These calculated values have been blurred a little, so none is exact

approximate DFT-HSE06 predicts that the Ba_Hf-Sn_Hf complex in monoclinic HfO2 (P21/c, monoclinic) (remark: the host may rearrange around Ba_Hf–Sn_Hf(+1); a lower state of Ba_Hf–Sn_Hf(+1) may be missing; the host may rearrange around Ba_Hf–Sn_Hf(0)) has an ε(0/+) − Ev of 0.6 eV.
approximate DFT-HSE06 gives the As_Si-C_i complex in 4H-SiC an ε(2+/3+) − Ev of 0.31 eV.
approximate DFT-HSE06 gives the Bi_Si-Pt_Si complex in Si (remark: Bi_Si–Pt_Si(-1) has rearranged away from the named sites) an ε(-/0) − Ev of 0.96 eV.
approximate DFT-HSE06 gives In on Ga's site next to a vacancy of N in wurtzite GaN (P63mc) a binding energy Eb (neutral defects, positive means attraction) of 0.6 eV.
approximate DFT-r2SCAN predicts that O-vacancy-assisted migration of O-site N in θ-Al2O3 (+1 charge state) has an E_mig along [0 1 0] of 2.89 eV.